Surrogate-model predictions

Mo₂B(001) (I4/mcm)/W(100) (Pm3̄n) by ML-predicted r²SCAN+rVV10 => work of separation 6.37 J/m²
CoGe(001) (C2/m)/CsPbBr₃(100) (Pm3̄m) by ML-predicted r²SCAN+rVV10 (remark: this method failed a lab check: work of separation) => work of separation 1.23 J/m²
Sb(0001) on B-ended ScB2(0001) (aluminium diboride structure) by ML-predicted r²SCAN+rVV10 (remark: this method has passed no lab check, and failed one on pairs that react) => work of separation 1.44 J/m²
Nb₄AlC₃(0001) (P6₃/mmc)/TaSi₂(101̄1) (P6₄22) by ML-predicted r²SCAN+rVV10 => work of separation 4.08 J/m²
YbHg(100) (Pm3̄m)/TiAlN₂(110) (P4/mmm) [rock salt (100)] by ML-predicted r²SCAN+rVV10 => work of separation 1.23 J/m²
Fe₃Al(100) (Fm3̄m)/Co(111) (Fm3̄m) by ML-predicted r²SCAN+rVV10 => work of separation 4.72 J/m²
Fm-3m Au(110) on P42/mnm GeO2(110) by ML-predicted r²SCAN+rVV10 (remark: this method failed a lab check: work of separation) => work of separation 0.94 J/m²
Pbcn Mo2C(010) on P63mc Ru7B3(10-10) by ML-predicted r²SCAN+rVV10 => work of separation 4.88 J/m²
RuO₂(110) (P4₂/mnm)/CaCl₂(100) (Pnnm) by ML-predicted r²SCAN+rVV10 (remark: this method failed a lab check: work of separation) => work of separation 1.11 J/m²
YRh₂(100) (Fd3̄m)/TiGa₃(001) (I4/mmm) by ML-predicted r²SCAN+rVV10 => work of separation 3.98 J/m²
Fd-3m Si(110) on Fddd BaAu2P4(001) by ML-predicted r²SCAN+rVV10 => work of separation 1.79 J/m²
Ta₂B(101) (I4/mcm)/Rh(110) (Fm3̄m) by ML-predicted r²SCAN+rVV10 => work of separation 5.81 J/m²
Fm-3m Co(100) on Fmmm Cs2P3(100) by ML-predicted r²SCAN+rVV10 (remark: this method failed a lab check: work of separation) => work of separation 1.22 J/m²
NbN(101̄2) (P6̄m2)/Zr₃Te(100) (I4̄) by ML-predicted r²SCAN+rVV10 => work of separation 4.21 J/m²
Ta₂Se(001) (P4/nmm)/Pd₇Se₂(001) (P2₁/c) by ML-predicted r²SCAN+rVV10 => work of separation 1.1 J/m²
Nb₂₁S₈(110) (I4/m)/Au(110) (Fm3̄m) by ML-predicted r²SCAN+rVV10 => work of separation 3.97 J/m²
Ru(101̄1) (P6₃/mmc)/HfSe₃(101̄) (P2₁/m) by ML-predicted r²SCAN+rVV10 (remark: this method failed a lab check: work of separation) => work of separation 2.43 J/m²
GaAs(110) (F4̄3m)/Gd₃BiO₃(100) (C2/m) by ML-predicted r²SCAN+rVV10 => work of separation 1.16 J/m²
Y₂C(0001) (R3̄m)/BaBr₂(101) (Pnma) by ML-predicted r²SCAN+rVV10 (remark: this method failed a lab check: work of separation) => work of separation 0.81 J/m²
Fe(111) (Im3̄m)/YVO₄(100) (I4₁/amd) by ML-predicted r²SCAN+rVV10 (remark: this method failed a lab check: work of separation) => work of separation 1.6 J/m²
MoP(0001) (P6̄m2)/InNbO₄(010) (P2/c) by ML-predicted r²SCAN+rVV10 (remark: this method failed a lab check: work of separation) => work of separation 2.49 J/m²
TaN(112̄0) (P6̄2m)/HoTe(100) (Fm3̄m) by ML-predicted r²SCAN+rVV10 => work of separation 1.72 J/m²
Fm-3m MgO(100) on Fm-3m CdO(100) by ML-predicted r²SCAN+rVV10 => work of separation 0.81 J/m²
Ni(001)/ScN(001) (rock salt structure) interface by ML-predicted r²SCAN+rVV10 (remark: this method failed its lab check) => work of separation 2.25 J/m²
V₃B₂(110) (P4/mbm)/Zn(0001) (P6₃/mmc) by ML-predicted r²SCAN+rVV10 => work of separation 3.5 J/m²
RbHoSe₂(101̄1) (R3̄m)/HfO₂(101̄) (P2₁/c) by ML-predicted r²SCAN+rVV10 => work of separation 0.9 J/m²
B₆As(101̄1) (R3̄m)/ZrS₂(0001) (P3̄m1) by ML-predicted r²SCAN+rVV10 => work of separation 1.08 J/m²
CoPt(001) (P4/mmm)/SrGa₄(112) (I4/mmm) by ML-predicted r²SCAN+rVV10 => work of separation 3.47 J/m²
P63/mmc AuSn(0001) on Fm-3m CaTe(100) by ML-predicted r²SCAN+rVV10 (remark: this method failed a lab check: work of separation) => work of separation 0.89 J/m²
P-3m1 NiTe2(0001) on Immm Nb3B4(001) by ML-predicted r²SCAN+rVV10 => work of separation 2.61 J/m²
Rh(111)/Al₂SiO₅(101) (andalusite structure) interface by ML-predicted r²SCAN+rVV10 (remark: this method failed a lab check: a work of adhesion's change between two substrates) => work of separation 1 J/m²
P21/m TaSe3(001) on Fm-3m SrF2(111) by ML-predicted r²SCAN+rVV10 (remark: this method failed a lab check: work of separation) => work of separation 0.24 J/m²